Estimates, from a fitted model

ML-estimated refractive index
Sr2Ti2ZnO7 (P-421m) = 2.06